Neural-network predictions (not calculations).

compound	space group	system	theory	remark	result
monoclinic PbPtBr₆ (lead platinum bromide)	C2/c	-	ML-r²SCAN+rVV10	-	predicted bandgap energy 1.51 eV
orthorhombic Mn₃SiN	Cmcm	-	ML-r²SCAN	-	free-carrier plasma frequency 2.36 eV
triclinic MoZn₇Si₈As₁₂Al₄	P1	-	ML-HSE	-	predicted bandgap energy 0.74 eV
tetragonal AlZr₃₆O₁₈ (aluminum zirconium oxide)	I4mm	-	ML-r²SCAN	-	E_form -1.94 eV/atom
Fm-3m CaF2(111) on P42/m Al2Sn2O5(100)	-	-	ML-r²SCAN+rVV10 with HSE06 band edges	-	ΔEv (film relative to the substrate) -4.38 eV
PbTiO3/LaGaO3 on NdGaO3(001)	-	-	an ML model of a dielectric-dependent hybrid with spin–orbit coupling	this method failed a lab check	ΔEc (second layer relative to the first layer) 2.20 eV
SrMgTlWO6	P21/c	-	ML-HSE	-	predicted bandgap energy 1.65 eV
orthorhombic Ti-Mo-Cu compound Ti₄Mo₃Cu	Pmmm	-	ML-r²SCAN	-	predicted bandgap energy 0.00 eV
amorphous Sn69In20W11 oxide	-	-	ML-r²SCAN	a learned potential made the glass	static relative permittivity 15.1
interface of AlGaP (Al content 37.5%) with GaAsP (P content 68.75%) on a (001) AlP substrate	-	-	ML-HSE06 with spin–orbit coupling	this method failed a lab check	ΔEv (first layer relative to the second layer) -0.46 eV
monoclinic CsLiGaF₅ (cesium lithium gallium fluoride)	C2/c	-	ML-r²SCAN	-	electron effective mass m* 0.58 m_e
Na3Fe2S4	Pnma	at 300 K	ML-r²SCAN+rVV10	-	isotopically pure lattice thermal conductivity 1.20 W/m·K
Cs2CdTe2	Ibam	(211) surface	ML-r²SCAN	-	surface energy per unit area 0.18 J m⁻²
Cs2Ag2ZrS4	C222	(041) surface, from the bulk band edges	ML-HSE	-	ionization potential 4.95 eV
trigonal Rb₉Th₃Sn₂F₂₅ (rubidium thorium tin fluoride)	P321	-	ML-r²SCAN	-	electron effective mass m* 5.1 m_e
cubic SiGe (110) with a cubic KBr (100) overlayer, coincidence cell 2	-	-	ML-r²SCAN+rVV10	this method failed a lab check	work of separation 0.18 J m⁻²
tetragonal Ba₃IrO₇ (barium iridium oxide)	P4/mbm	-	ML-r²SCAN	-	free-carrier plasma frequency 0.75 eV
a-Sn–Sb (37 at.% Sn and 63 at.% Sb)	-	-	ML-r²SCAN with HSE06's shift	a learned potential made the glass; this method failed a lab check	predicted optical gap E_opt from Tauc extrapolation 0.27 eV
Li2Mg12Si6Pt3	Pa-3	-	ML-r²SCAN	-	predicted bandgap energy 0.00 eV
defect chalcopyrite ZnAl₂Se₄	-	Zn on the Al site (Zn_Al)	ML-r²SCAN+rVV10 with HSE06 band edges	further charges may be stable	acceptor ionization energy (0/-) 0.70 eV
rhombohedral Ga₇Te₁₀ (011̄2) with a hexagonal Si₃N₄ (101̄0) overlayer	-	-	ML-r²SCAN+rVV10	this method failed a lab check	work of separation 1.29 J m⁻²
trigonal Mg₂Ga₂Te₂Se₃ (101̄2) surface	P3̄m1	from the bulk band edges	ML-HSE	-	ionization potential 5.71 eV
interface of Ba₀.₅Pb₀.₅SnO₃ with PbHf₀.₂₅Ge₀.₇₅O₃ on a (001) BaZr₀.₇₅Sn₀.₂₅O₃ substrate	-	-	an ML model of a dielectric-dependent hybrid with spin–orbit coupling	this method failed a lab check	ΔEv (first layer relative to the second layer) -0.71 eV
CdZnTe2	P3m1	Tb on Cd's site	ML-HSE	further charges may be stable; 4f levels left out	E(+/0) - E_VBM 1.69 eV
tetragonal BeGeAs₂	P4̄m2	-	ML-r²SCAN	-	B0 78 GPa
orthorhombic Pr-Ni-Rh compound PrNiRh (013) surface	Imma	-	ML-r²SCAN	-	surface energy per unit area 1.48 J m⁻²
rhombohedral Nd₃SbSe₃	R3c	-	ML-r²SCAN	-	low-frequency dielectric constant 25.8
triclinic H₃As₇O₉ (001) surface	P1̄	-	ML-r²SCAN	-	surface energy per unit area 0.07 J m⁻²
orthorhombic SrHf₂N₃ (strontium hafnium nitride)	Immm	-	ML-r²SCAN	-	rigidity modulus 91 GPa
triclinic BaRa₂Al₂Ga₄O₁₂	P1	-	ML-r²SCAN	-	αV/3 at 300 K 7.5 ppm/°C
tetragonal HoCuAs₂ (holmium copper arsenide)	P4/nmm	-	ML-r²SCAN	-	E_form -0.94 eV/atom
bilayer AcCuP2Se6	-	-	ML-r²SCAN+rVV10	this method failed a lab check	work of separation 0.269 J m⁻²